crystal, functional, remark, tensile modulus [GPa]
amorphous Si79Co15Pb6 oxide, ML-r²SCAN+rVV10, a learned potential made the glass, 60
"a-GaNH (atomic ratio Ga:N:H = 49:18:33, density 1.966 g/cm³)", ML-r²SCAN+rVV10, a learned potential made the glass, 83
"a-Al–Si–Hf–O (17.8 at.% Al, 12.7 at.% Si, 5.8 at.% Hf and 63.7 at.% O)", ML-r²SCAN+rVV10, a learned potential made the glass, 111
"a-Si:H (78 at.% Si and 22 at.% H, density 2.291 g/cm³)", ML-r²SCAN+rVV10, a learned potential made the glass, 102
amorphous Nb64Ni36 oxide, ML-r²SCAN+rVV10, a learned potential made the glass, 79
"a-Y–Ta–O (19.5 at.% Y, 14.7 at.% Ta and 65.9 at.% O)", ML-r²SCAN+rVV10, a learned potential made the glass, 109
"a-Si–P–O (20.5 at.% Si, 11 at.% P and 68.5 at.% O)", ML-r²SCAN+rVV10, a learned potential made the glass, 60
a-TaGeAsSe (atomic ratio Ta:Ge:As:Se = 34:46:13:7), ML-r²SCAN+rVV10, a learned potential made the glass, 94
amorphous Hf38Na36Mg26 oxide, ML-r²SCAN+rVV10, a learned potential made the glass, 92
"a-Zn–Ga–O (27.3 at.% Zn, 18.2 at.% Ga and 54.5 at.% O)", ML-r²SCAN+rVV10, a learned potential made the glass, 94
amorphous Si49Ta42Sr9 oxide, ML-r²SCAN+rVV10, a learned potential made the glass, 70
amorphous Co72Mo28, ML-DFT (r2SCAN), a learned potential made the glass; the modulus is about 15% above a fully relaxed glass's, 170